| Formula | Theory | Remark | Predicted optical gap E_opt from Tauc extrapolation [eV] |
|---|---|---|---|
| amorphous 75SnO2·18ZrO2·7SiO2 | ML-r2SCAN with HSE06's shift | a learned potential made the glass; this method failed a lab check | 3.0 |
| a-Si0.85B0.15O1.306N0.412 | ML-r2SCAN with HSE06's shift | a learned potential made the glass; this method failed a lab check | 5.6 |
| amorphous 35.1La2O3·52.7WO3·12.2ZrO2 | ML-r2SCAN with HSE06's shift | a learned potential made the glass; this method failed a lab check | 4.5 |
| a-Ge38Te52Se10 | ML-r2SCAN with HSE06's shift | a learned potential made the glass; this method failed a lab check | 0.5 |
| amorphous 53.6MgO·34.6SiO2·11.7Al2O3 | ML-r2SCAN with HSE06's shift | a learned potential made the glass; this method failed a lab check | 5.5 |
| a-Hf0.62Lu0.38O1.272N0.359 | ML-r2SCAN with HSE06's shift | a learned potential made the glass; this method failed a lab check | 3.9 |
| a-Sn0.96Hf0.04O0.959N0.694 | ML-r2SCAN with HSE06's shift | a learned potential made the glass; this method failed a lab check | 1.8 |
| a-TeO1.581N0.279 | ML-r2SCAN with HSE06's shift | a learned potential made the glass; this method failed a lab check | 3.2 |